Estimates for ideal, clean interfaces

| crystal | theory | remark | W_sep [J m⁻²] |
|---|---|---|---|
| tetragonal MnIr(110) deposited on orthorhombic Y4C5(100) | ML-r2SCAN+rVV10 | - | 2.4 |
| cubic K2O(111) deposited on cubic NaF(100) | ML-r2SCAN+rVV10 | - | 0.2 |
| I4/mmm ZrAl3(101) on Pm-3m NiAl(110) | ML-r2SCAN+rVV10 | - | 2.8 |
| P63/mmc Ti2GaC(0001) on P6322 BaAl2O4(10-10) | ML-r2SCAN+rVV10 | this method failed a lab check: work of separation | 2.4 |
| Fd-3m LaRh2(110) on Fd-3m ZrMo2(110) | ML-r2SCAN+rVV10 | - | 4.9 |
| monoclinic Ni3Sn4(100) deposited on cubic TiRu(110) | ML-r2SCAN+rVV10 | - | 3.3 |
| cubic Ir(110) deposited on hexagonal TiSe(10-10) | ML-r2SCAN+rVV10 | - | 3.8 |
| hexagonal Mo2GaC(10-12) deposited on β′-TaRu(101) | ML-r2SCAN+rVV10 | - | 4.4 |
| fcc Rh(110) deposited on tetragonal CaMoO4(101) | ML-r2SCAN+rVV10 | this method failed a lab check: work of separation | 1.1 |
| Au(111) coating on tugarinovite-type WO2(111) | ML-r2SCAN+rVV10 | this method has passed no lab check, and failed one on pairs that react | 1.3 |
| La(001) coating on rhombohedral trifluoride-type AlF3(10−10) | ML-r2SCAN+rVV10 | this method failed a lab check: a work of adhesion's change between two substrates | 1.4 |
| Fe(110) coating on lithium metasilicate-type Li2SiO3(100) | ML-r2SCAN+rVV10 | this method failed a lab check: a work of adhesion's change between two substrates | 0.7 |
| cubic YIr2(111) deposited on orthorhombic InSbS3(001) | ML-r2SCAN+rVV10 | this method failed a lab check: work of separation | 2.5 |
| cubic ZrMo2(110) deposited on rhombohedral Sb2Te2Se(0001) | ML-r2SCAN+rVV10 | this method failed a lab check: work of separation | 2.5 |
| hexagonal HfB2(11-20) deposited on triclinic HfZrO4(001) [baddeleyite (001)] | ML-r2SCAN+rVV10 | this method failed a lab check: work of separation | 2.2 |
| Im-3m K(100) on P42/mnm MoO2(001) | ML-r2SCAN+rVV10 | - | 0.9 |
| cubic ZrRh3(100) deposited on cubic Ba3SnO(111) | ML-r2SCAN+rVV10 | - | 2.7 |
| hexagonal Nb4AlC3(0001) deposited on monoclinic TaTe2(20-1) | ML-r2SCAN+rVV10 | - | 1.8 |
| Fm-3m HfO2(111) on R3m InSe(0001) | ML-r2SCAN+rVV10 | - | 0.3 |
| cubic GaAs(110) deposited on rock-salt CdO(100) | ML-r2SCAN+rVV10 | - | 0.7 |
| bcc Na(100) deposited on hexagonal TiSe(10-10) | ML-r2SCAN+rVV10 | - | 0.7 |
| orthorhombic Nb2C(100) deposited on δ-ZnCl2(110) | ML-r2SCAN+rVV10 | this method failed a lab check: work of separation | 1.7 |
| I4/m Ti4O5(101) on I4/mcm CsN3(100) | ML-r2SCAN+rVV10 | this method failed a lab check: work of separation | 1.2 |
| TaN(11-20) (P-62m) deposited on tetragonal ZrO2(001) | ML-r2SCAN+rVV10 | this method failed a lab check: work of separation | 0.6 |